HgMnF$_4$ (P2$_1$/c), T/K = 300 by ML-r²SCAN+U -> frequency ω at which the normalized cumulative κ$_L$ reaches 90% 205 1/cm
Na$_4$As$_2$Se$_6$ (C2/m) by ML-DFT-r2SCAN -> elastic stiffness C11 37 GPa
Cr12NiGe3 (Pm-3m) by ML-DFT-r2SCAN -> unscreened intraband plasma energy 2.09 eV
Pt$_8$In$_3$ (C2/m) by ML-DFT-r2SCAN -> real part of the relative permittivity at 633 nm -6.4
MgPu$_6$O$_{12}$ (R$\bar{3}$) by ML-DFT-r2SCAN -> abs((N_↑ − N_↓)/(N_↑ + N_↓)) at E$_F$ 100.0 %
Dy4Lu2Zr3O15 (Cc), at 300 K by ML-DFT-r2SCAN -> frequency ω at which the normalized cumulative κ$_L$ reaches 90% 153 1/cm
ScGeTaO$_6$ (C2/c) by ML-DFT-r2SCAN -> net spin moment 0.000 Bohr magnetons per atom
Ba$_2$Pt$_7$B$_8$ (P4$_2$/m) by ML-DFT-r2SCAN -> ε$_2$^inter(1 eV) 22.5
SrAgAuSn$_2$ (I$\bar{4}$m2) by ML-DFT-r2SCAN -> interconnect figure of merit ρλ 16.0 ×10⁻¹⁶ Ω m²
LaZr$_2$AsBi (Cmcm) by ML-DFT-r2SCAN -> T$_D$ 268 K
α-La$_2$W$_2$O$_9$, sodium in an interstitial position by ML-r²SCAN, against HSE06's band edges -> distance of the deepest charge transition level from the closer band edge 0.73 eV
PuNaRb2Br6 (P2_1/c) by ML-r²SCAN+U -> predicted min. direct gap 2.05 eV